Surrogate-model predictions

compound	space group	system	functional	remark	result
In0.5Ga0.5As, with In and Ga in alternate (001) planes (the real alloy is mostly random)	-	S at a site normally held by As and F on the As sublattice side by side	surrogate HSE06	shallow levels aren't counted	ε(+3/+1) above the valence band maximum 0.13 eV
monoclinic HfO2	P21/c	Li_i-N_i pair	ML-estimated HSE06	shallow levels aren't counted	energy of the +2/0 transition above the valence band top 2.24 eV
ceria (CeO2)	Fm-3m	Ca replacing a Ce atom paired with a Hf_Ce substitution	ML-estimated HSE06	shallow levels aren't counted	thermodynamic charge transition level (+1/0) from the valence band 0.78 eV
bulk 2H-WS2	-	Hf_W substitution next to oxygen substituting for sulfur	estimated HSE06	shallow levels aren't counted	transition level above valence band (-1/-2) 0.64 eV
Hf0.5Zr0.5O2 in hafnia's polar orthorhombic form, with Hf and Zr in alternate (001) planes	-	Ga substituting for O with the S_O substitutional defect as its nearest neighbour	ML-predicted HSE06	shallow levels aren't counted	transition level above valence band (+7/+5) 1.38 eV
β-Ga2O3	-	Mo_Ga-Si_O pair	ML-estimated HSE06	shallow levels aren't counted	ε(+6/+5) referenced to the valence band edge 1.21 eV
C-type yttrium oxide	-	vanadium interstitial next to a S-for-O substitution	ML-DFT-HSE06	shallow levels aren't counted	(5+/7+) defect level above the top of the valence band 0.29 eV
quartz-type GeO2	-	La_Ge substitution next to substitutional Si on the Ge sublattice	estimated HSE06	shallow levels aren't counted	E(0/-1) − E_VBM 2.04 eV
monoclinic ZrO2	-	Mg on Zr's site next to Sn on Zr's site	estimated HSE06	shallow levels aren't counted	transition level for 0/-2 relative to the VBM 1.46 eV
bixbyite Sc2O3	-	vacancy of Sc next to a vacancy of Sc	ML-estimated HSE06	shallow levels aren't counted	ε(-2/-3) above the valence band maximum 2.2 eV
tetragonal SrTiO3	-	W occupying one Ti site in the first coordination shell of a single Ta atom replacing Sr	surrogate HSE06	shallow levels aren't counted	position of the +3/+2 level above the VBM 3.06 eV
low quartz (SiO2)	-	1NN complex of an empty O lattice site with the Sr-on-Si substitution	ML-estimated HSE06	shallow levels aren't counted	0/-1 thermodynamic level (from VBM) 4.75 eV
α-Al2O3	-	Te on the O sublattice in the first coordination shell of a single Mn atom replacing Al	estimated HSE06	shallow levels aren't counted	transition level above valence band (+2/+1) 1.82 eV
zinc-blende InP	-	first-neighbour pair formed by one Ti atom in place of a host In atom and Be at a site normally held by In	surrogate HSE06	shallow levels aren't counted	0/-1 thermodynamic level (from VBM) 1.28 eV
hafnon, HfSiO4	-	La on Hf's site next to Sr on Hf's site	ML-predicted HSE06	shallow levels aren't counted	location of ε(0/-1) above the valence band edge 0.67 eV
B3 AlAs	-	nearest-neighbor pair of a tungsten atom occupying an aluminum site and a gallium atom occupying an arsenic site	estimated HSE06	shallow levels aren't counted	thermodynamic +2/+1 level above the valence band 0.19 eV
InGaZnO4	P2/m	Na at a Ga site next to a Sr atom occupying a Zn site, an ordered alloy	estimated HSE06	shallow levels aren't counted	transition level above valence band (0/-1) 0.96 eV
3C-SiC	-	Sn at a site normally held by Si and an interstitial H atom on neighbouring sites	ML-predicted HSE06	shallow levels aren't counted	ε(+1/-1) − E_V 1.78 eV
wurtzite AlN	-	nearest-neighbor pair of an iron interstitial and hafnium substituting for aluminum	ML-estimated HSE06	shallow levels aren't counted	+2/+1 thermodynamic level (from VBM) 2.55 eV
zinc-blende GaP	-	Ge on Ga's site next to interstitial C	surrogate HSE06	shallow levels aren't counted	position of the +1/0 level above the VBM 1 eV
rutile SnO2	-	1NN complex of one Zn atom in place of a host Sn atom with C at an interstitial site	ML-estimated HSE06	shallow levels aren't counted	thermodynamic +3/+2 level above the valence band 0.01 eV
periclase (MgO)	-	Cl_O-N_i pair	ML-HSE06	shallow levels aren't counted	ε(+4/+3) above the valence band maximum 0.3 eV
bulk 2H-WSe2	-	substitutional Zr on the W sublattice beside Re in place of one W atom	ML-HSE06	shallow levels aren't counted	ε(0/-1) referenced to the valence band edge 0.17 eV
zinc-blende GaAs	-	first-neighbour pair formed by B occupying one Ga site and one Ag atom in place of a host Ga atom	ML-predicted HSE06	shallow levels aren't counted	0/-1 charge-state transition energy above the VBM 0.21 eV
diamond (C)	-	Cu_i-H_i complex	ML-HSE06	shallow levels aren't counted	+1/0 level relative to the VBM 1.55 eV
wurtzite BeO	P63mc	single Be vacancy immediately neighbouring a single Li atom replacing Be	surrogate HSE06	shallow levels aren't counted	(+1/0) level measured from the valence band maximum 0.71 eV
2H-MoS2	P63/mmc	substitutional W on the Mo sublattice beside Sr substituting for Mo	ML-predicted HSE06	shallow levels aren't counted	-1/-2 thermodynamic level (from VBM) 0.7 eV
bulk hexagonal BN	-	Ge_B substitutional defect adjacent to Al on the B sublattice	estimated HSE06	shallow levels aren't counted	+1/-1 charge-state transition energy above the VBM 3.22 eV
bixbyite In2O3	-	P on the In site beside N substituting for O	surrogate HSE06	shallow levels aren't counted	+5/+4 ionization level above the VBM 0.9 eV
fluorite CaF2	-	complex of interstitial Mn and interstitial Ni	ML-HSE06	shallow levels aren't counted	thermodynamic charge transition level (+1/0) from the valence band 6.43 eV
anatase (TiO2)	-	Se on O's site next to Y on Ti's site	ML-predicted HSE06	shallow levels aren't counted	position of the +1/-1 level above the VBM 2.03 eV
wurtzite GaN	P63mc	complex of Fe replacing a Ga atom and interstitial Ga	ML-predicted HSE06	shallow levels aren't counted	+2/0 ionization level above the VBM 2.62 eV